Approximate values from a learned model for known or invented materials (not calculations):

Within ML-r2SCAN+rVV10, amorphous Zr$_{0.45}$Nb$_{0.42}$B$_{0.13}$O$_{2.145}$ (remark: a learned potential made the glass) is found to have a Young's modulus E of 96 GPa.